Estimates, from a fitted model

Columns: ML-estimated linear thermal expansivity [10⁻⁶ K⁻¹]; ML-estimated rigidity modulus [GPa]; ML-estimated enthalpy of formation [eV/atom]; ML-estimated volume per atom [Å³]; ML-estimated Debye temperature θ_D [K]
In(NO3)3 26.8 8.2 -0.50 14.77 220
RhNb<sub>3</sub>Na<sub>3</sub>F<sub>21</sub> 21.8 13.9 -3.0 15.28 260
Li24Ge136 11.9 38.3 -0.06 20.4 320
SeGeW 9.5 62 -0.24 18.09 290
Zn<sub>0.3</sub>Ni<sub>0.7</sub>O 11.4 78 -1.4 9.43 550
Sb<sub>2</sub>O 15.0 25.3 -0.70 22.1 230
V<sub>2</sub>GeO<sub>6</sub> [P4<sub>2</sub>/mnm] 8.7 117 -2.3 9.62 690
Nb5GaPd3 [P63/mcm] 9.7 69 -0.31 16.39 300
ZnMg<sub>2</sub>Cl<sub>6</sub> 24.1 12.9 -2.0 22.3 250
VYNa<sub>2</sub>O<sub>6</sub> 15.3 30.1 -2.7 14.02 410
Mn3V3SiB12 9.2 185 -0.53 8.08 910
InAlO2 9.6 66 -2.4 13.32 460
TiPd2Pb 15.5 26.5 -0.49 16.93 180
Sb<sub>2</sub>ReO<sub>5</sub> 9.5 29.6 -1.5 15.10 260
Zn0.98Cd0.02WO4 8.6 52 -2.1 11.23 360
InCu<sub>3</sub> 18.6 38.0 -0.06 13.94 270
HO<sub>2</sub>Pr 12.6 39.2 -2.8 12.40 350
Ga0.85Cu0.15 18.4 35.9 -0.06 17.35 300
Sn<sub>0.4</sub>Ge<sub>0.6</sub> 6.3 34.7 0.02 27.0 280
Fe<sub>2</sub>K<sub>2</sub>S<sub>7</sub> 24.5 10.6 -0.77 24.0 230
BiCO<sub>3</sub>F 18.2 31.6 -1.7 12.62 300
AlMo2 7.5 112 -0.20 15.17 500
NaZnAg3P2 21.9 22.9 -0.21 19.74 220
Au3Sn4 16.5 20.5 -0.15 23.0 160
La1.96Sm0.04NiO4.15 12.9 66 -3.0 13.45 390
MgNbSb<sub>2</sub>Pt<sub>2</sub> [R3m] 9.4 52 -0.70 20.0 260
LaH0.57P1.33 12.1 36.3 -1.2 21.3 310
Hf<sub>2</sub>OC 7.6 134 -2.0 12.08 430
Sn<sub>0.997</sub>S<sub>0.05</sub>Se<sub>0.95</sub> 16.4 19.2 -0.45 26.6 190
Rb4Mo21O25 17.4 45.9 -1.7 13.82 350
GeO (germanium monoxide) 15.5 32.5 -1.4 15.04 380
LiEu2Si3 15.4 35.6 -0.61 22.5 290